These calculated values have been blurred a little, so none is exact

* 4H-SiC (space group P6$_3$mc, no. 186), nitrogen on the carbon site next to scandium on the silicon site: approximate HSE association energy ($\mathrm{N_{C}}^{•}$ + $\mathrm{Sc_{Si}}$′ ⇌ ($\mathrm{N_{C}}$–$\mathrm{Sc_{Si}}$)$^{×}$, positive = bound) 1.31 eV
* baddeleyite-type HfO$_2$, nitrogen on the oxygen site next to yttrium on the hafnium site: approximate HSE (remark: the host may rearrange around N_O–Y_Hf(+2); the host may rearrange around N_O(+3)) association energy ($\mathrm{N_{O}}^{•••}$ + $\mathrm{Y_{Hf}}$′ ⇌ ($\mathrm{N_{O}}$–$\mathrm{Y_{Hf}}$)$^{••}$, positive = bound) 1.48 eV